Calculated results with some random noise added

{"formula": "HfO2", "sg": "Pca21", "case": "C-on-O substitution paired with C on the O sublattice at nearest-neighbour distance", "xc": "approximate HSE06", "remark": "a level of C_O–C_O may be missing", "position of the -2/-4 level above the VBM [eV]": 5.28}
{"formula": "HfZrO4", "sg": "Pc", "case": "Ga on the Hf site paired with La in place of one Zr atom, an ordered alloy", "xc": "approximate HSE06", "remark": "some electrons of Ga_Hf–La_Zr(-4) may be the host's own; the host may rearrange around Ga_Hf–La_Zr(-4)", "transition level for -2/-4 relative to the VBM [eV]": 4.84}
{"formula": "wurtzite AlN", "case": "substitutional lithium on the aluminum sublattice beside a gallium atom occupying an aluminum site", "xc": "approximate HSE06", "ε(+1/0) − E_V [eV]": 0.5}
{"formula": "β-Ga2O3", "case": "C on O's site next to F on O's site", "xc": "approximate HSE06", "ε(+1/-1) above the valence band maximum [eV]": 3.24}
{"formula": "α-Al2O3", "case": "C in place of one O atom next to Y on the Al site", "xc": "approximate HSE06", "ε(0/-1) − E_V [eV]": 4}
{"formula": "diamond cubic Si", "sg": "Fd-3m", "case": "nearest-neighbor pair of S replacing a Si atom and a C atom occupying a Si site", "xc": "approximate HSE06", "E(+1/0) − E_VBM [eV]": 0.21}
{"formula": "alpha-GaN", "case": "As at a site normally held by N with the C-on-N substitution as its nearest neighbour", "xc": "approximate HSE06", "(+2/+1) level measured from the valence band maximum [eV]": 0.33}
{"formula": "hafnon, HfSiO4", "case": "1NN complex of Y substituting for Hf with substitutional Y on the Hf site", "xc": "approximate HSE06", "transition level for -1/-2 relative to the VBM [eV]": 1.5}